Estimates, from a fitted model

Columns: ML-estimated thermal conductivity k [W/(m K)]; ML-estimated bulk modulus B [GPa]; ML-estimated formation enthalpy [eV/atom]
Mg3Tb2Si2.82Ge0.18O12 is 3.15, 140, -3.40
CaNdAlSe4 is 0.97, 45, -1.81
Tl2MnSiTe4 is 0.51, 22, -0.33
Mg2Ge0.68Si0.32 is 3.86, 54, -0.33
ZnHfSe3 (No. 148) is 1.55, 43, -1.21
Cr1.39Ti0.61CuSe4 is 1.10, 75, -0.77
Ca0.75Sr0.25Se is 5.4, 51, -2.31
EuBr3 is 1.14, 24, -2.03